These calculated values have been blurred a little, so none is exact.

Density functional theory with approximate hybrid DFT (HSE06) puts the pairing energy (Be_B^{-1} + Be_B^{-1} → (Be_B-Be_B)^{-2}, energy released on pairing) for a defect pair of boron-site beryllium and boron-site beryllium in c-BN at -0.99 eV.
We consider a defect pair of hydrogen in an interstitial position and a silicon vacancy defect in 4H-SiC (remark: v_Si–H_i can rearrange into a lower defect; v_Si can rearrange into a lower defect), for which the approximate hybrid DFT (HSE06) pairing energy (neutral defects, energy released on pairing) is about 4.8 eV.
The approximate DFT (r2SCAN) result for the Q (diffusion) of Ag migration by the vacancy mechanism in Au (Fm-3m, fcc, on Au's site, paired with a vacancy of Au) is about 0.87 eV.
Going by approximate hybrid DFT (HSE06), the energy of the substitutional solute in the first atomic layer on the Si side, relative to the primary interface site for substitutional Pb on Ge or Si sites at the Si0.5Ge0.5/Si(110) interface (1.19 × 10¹⁴ atoms per square centimeter) (remark: the alloy is an ordered stand-in) should be 0.04 eV.
Question: For the tellurium–vacancy pair moving on the arsenic sublattice in ordered zinc-blende GaInAs2 (doubly positive) (remark: The guest and the vacancy have formal charges of one sign, so they may repel, and be kept together only by the definition; In r2SCAN, at the highest saddle, a mostly filled level lies 0.22 eV above the host's conduction edge, so with that method's gap the defect may not hold this charge there), what is the (0 0 1) in-plane migration barrier in approximate hybrid DFT (HSE06)? Answer: about 2.5 eV.
The segregation energy per defect for a Σ9(114) grain boundary in Cu with O in hole 1, according to approximate r²SCAN (Ansatz, on a learned potential's structure, mesh ang: 45), is about -0.6 eV.
Using approximate HSE06 with spin–orbit coupling, we find that the CBO (second layer relative to the first layer) for the AlAs0.75P0.25/Zn0.0625Mg0.9375S0.5Se0.5 heterojunction, pseudomorphic on In0.0625Al0.9375As(110) (remark: this method failed a lab check: barrier for electrons) is 0.2 eV.
The CBO (film relative to the substrate) obtained with approximate r²SCAN+rVV10 with HSE06 band edges for SnO2 (100) covered by BaBr2 (100) is about 3.23 eV.
The approximate hybrid DFT (HSE06) number for the pairing energy (neutral defects, energy released on pairing) of a defect pair of hydrogen in an interstitial position and phosphorus-site nitrogen in ZB InP is 1.4 eV.
Next is a defect pair of oxygen-site nitrogen and gallium-site germanium in monoclinic Ga2O3 (remark: the host may rearrange around Ge_Ga–N_O(+3)), where approximate hybrid DFT (HSE06) puts the metastable transition level (+3/+4) below E_c at about 4.01 eV.
